Estimates for ideal, clean interfaces

With ML-r2SCAN+rVV10, we obtain for a Cu(100) [Fm$\bar{3}$m]/TiTe$_{2}$(0001) [P$\bar{3}$m1] junction a work of separation W$_{sep}$ of 1.3 J/m^2.
With ML-r2SCAN+rVV10, we obtain for a ThIr$_{5}$(10$\bar{1}$0) [P6/mmm]/Fe$_{3}$C(010) [Pnma] junction a work of separation W$_{sep}$ of 5.4 J/m^2.
Calculations on Ta-terminated Ta$_{2}$N(10$\bar{1}$1) (ε-Fe2N type) with an Ir(111) overlayer with ML-r2SCAN+rVV10 (remark: this method has passed no lab check, and failed one on pairs that react) yield a work of separation W$_{sep}$ of 5.7 J/m^2.
With ML-r2SCAN+rVV10, we obtain for a W(110) [Im$\bar{3}$m]/InGaSb$_{2}$(100) [P$\bar{4}$m2] [zincblende (110)] junction (remark: this method failed a lab check: work of separation) a work of separation W$_{sep}$ of 2.6 J/m^2.
With ML-r2SCAN+rVV10, we obtain for a Zr$_{3}$AlN(001) [Cmcm]/BiScO$_{3}$(010) [Cc] junction (remark: this method failed a lab check: work of separation) a work of separation W$_{sep}$ of 3.5 J/m^2.
Calculations on P-3m1 Sb2Te(0001) on Pm-3m NbIr3(110) with ML-r2SCAN+rVV10 yield a work of separation W$_{sep}$ of 3.2 J/m^2.
Calculations on a ZrTe$_{2}$(0001) [P$\bar{3}$m1]/Ta$_{3}$Al$_{2}$C(110) [P4$_{1}$32] junction with ML-r2SCAN+rVV10 yield a work of separation W$_{sep}$ of 1.2 J/m^2.
Calculations on a NbP(001) [I4$_{1}$md]/CaMoO$_{4}$(001) [I4$_{1}$/a] junction with ML-r2SCAN+rVV10 (remark: this method failed a lab check: work of separation) yield a work of separation W$_{sep}$ of 2.2 J/m^2.